At the ML-r2SCAN+rVV10 level, Rb2RuI2Cl4 (C2/m) shows an energy difference from the first conduction band to the next with the same spin of 0.0 eV. According to ML-r2SCAN+U, Ca2WMoO6 (P21/c) has an energy difference from the first conduction band to the next with the same spin of 0.1 eV. At the ML-r2SCAN+U level, BiSr2CrO5 (P21) shows an energy difference from the first conduction band to the next with the same spin of 0.1 eV. At the ML-r2SCAN+rVV10 level, orthorhombic YAgMnTe3 (Ccc2) shows an energy difference from the first conduction band to the next with the same spin of 0.1 eV.